Calculated results with some random noise added

α-quartz SiO2 [P3221], Mg on Si's site next to interstitial F by approximate DFT-HSE06 (remark: Mg_Si–F_i(+1) can rearrange into a lower defect; the host may rearrange around Mg_Si–F_i(+1); Mg_Si–F_i can rearrange into a lower defect; the host may rearrange around Mg_Si(+1); a lower state of Mg_Si(+1) may be missing; F_i can rearrange into a lower defect) => association energy (Mg_{Si}^{•} + F_{i}^{×} -> (Mg_{Si}–F_{i})^{•}, isolated defects minus complex) 2 eV
beta-Si3N4 [P6_3/m, No. 176], Ge_{Si}-Si_{N} complex by approximate DFT-HSE06 (remark: Ge_Si–Si_N can rearrange into a lower defect) => association energy (Ge_{Si}^{×} + Si_{N}′ -> (Ge_{Si}–Si_{N})′, isolated defects minus complex) 2.77 eV
AlN [P63mc], Zr migration by the vacancy mechanism, wurtzite, on Al's site, paired with a vacancy of Al, charge -2 by approximate DFT-r2SCAN => E_mig for 3D diffusion 2.59 eV
4H-SiC [P6_3mc, No. 186], Si_{C}-Ti_{Si} complex by approximate DFT-HSE06 => donor level (+1/0) above Ev 0.48 eV
corundum Al2O3 [R-3c, No. 167], Ga_{i} migration, 1+ charge state by approximate DFT-r2SCAN => E_mig for 3D diffusion 1.86 eV
garnet Y3Al5O12 [Ia-3d, No. 230], Br_{i} migration, 1+ charge state by approximate DFT-r2SCAN => E_mig for 3D diffusion 0.78 eV
cuprite (Cu2O), H_{i} center by approximate DFT-HSE06 => donor level (+1/0) above Ev 0.62 eV
Ga2O3 [C2/m], B migration by the interstitial mechanism, β-phase, charge +3 by approximate DFT-HSE06 => migration barrier along [0 1 0] 1.24 eV
MgO, N_{O}-V_{Mg} complex by approximate DFT-HSE06 (remark: N_O–v_Mg can rearrange into a lower defect) => double acceptor level (-1/-2) below Ec 4.7 eV
monoclinic HfO2 [P21/c], S on O's site next to Ta on Hf's site by approximate DFT-HSE06 (remark: the host may rearrange around S_O–Ta_Hf(+7); S_O–Ta_Hf(+7) may not be converged; the host may rearrange around S_O(+6); S_O(+6) may not be converged; a level of S_O–Ta_Hf may be missing) => association energy (S_{O}^{••••••} + Ta_{Hf}^{•} -> (S_{O}–Ta_{Hf})^{•••••••}, isolated defects minus complex) -0.87 eV
InGaZnO4 [P2/m, No. 10], Si_{Ga}-V_{Ga} complex, ordered alloy by approximate DFT-HSE06 (remark: Si_Ga–v_Ga can rearrange into a lower defect; v_Ga can rearrange into a lower defect) => association energy (Si_{Ga}^{•} + V_{Ga}′′′ -> (Si_{Ga}–V_{Ga})′′, isolated defects minus complex) 1.11 eV
Si, Pt_{Si}-Na_{i} complex by approximate DFT-HSE06 => donor level (+1/0) below Ec 1.04 eV
cubic BN, Be_{B}-V_{N} complex by approximate DFT-HSE06 (remark: v_N can rearrange into a lower defect) => association energy (Fermi energy at mid-gap, isolated defects minus complex) 1.47 eV
ZrSiO4 [I4_1/amd, No. 141], F_{O}-P_{Si} complex by approximate DFT-HSE06 => transition level (+2/0) above Ev 3.76 eV
InP, Cd_{In}-Se_{P} complex by approximate DFT-HSE06 => association energy (Cd_{In}′ + Se_{P}^{•} -> (Cd_{In}–Se_{P})^{×}, isolated defects minus complex) -0.03 eV
monoclinic ZrO2 [P2_1/c, No. 14], Ca_{Zr}-La_{Zr} complex by approximate DFT-HSE06 (remark: the host may rearrange around Ca_Zr–La_Zr(0); the host may rearrange around Ca_Zr–La_Zr(-1)) => acceptor level (0/-1) above Ev 1.05 eV